Estimates for ideal, clean interfaces

- Pmmn RuB2(110) on P6/mmm YB2(10-11): ML-r2SCAN+rVV10 ideal work of separation (W_sep) 3.4 J/m^2
- cubic PbS(100) grown on tetragonal BaO2(001): ML-r2SCAN+rVV10 ideal work of separation (W_sep) 0.4 J/m^2